Estimates for ideal, clean interfaces

Calculations on a film of α-Ti3AlC2(0001) on tetragonal Fe2B(101) with surrogate r2SCAN+rVV10 yield a work of separation of 4.9 J m⁻².
With surrogate r2SCAN+rVV10, we obtain for NiAl(110) on a Ta-ended Ta2N(10−11) substrate (remark: this method has passed no lab check, and failed one on pairs that react) a work of separation of 3.97 J m⁻².
Calculations on a film of tetragonal TiAl(110) on β-Co(100) with surrogate r2SCAN+rVV10 yield a work of separation of 4.49 J m⁻².
With surrogate r2SCAN+rVV10, we obtain for Ce(111) on a V-ended V2AlC(0001) substrate (remark: this method has passed no lab check, and failed one on pairs that react) a work of separation of 3.39 J m⁻².
Calculations on a film of orthorhombic FeB(001) on tetragonal AlInP2(100) [zincblende (110)] with surrogate r2SCAN+rVV10 (remark: this method failed a lab check: work of separation) yield a work of separation of 1.88 J m⁻².
Calculations on a film of hexagonal LaGa2(0001) on tetragonal BaCu2O2(100) with surrogate r2SCAN+rVV10 (remark: this method failed a lab check: work of separation) yield a work of separation of 1.64 J m⁻².
Calculations on a film of hexagonal MgB2(10-11) on cubic AlSb(111)B with surrogate r2SCAN+rVV10 (remark: this method failed a lab check: work of separation) yield a work of separation of 1.32 J m⁻².
Calculations on a film of cubic GaSb(111)A on rhombohedral KLaS2(0001) with surrogate r2SCAN+rVV10 yield a work of separation of 0.27 J m⁻².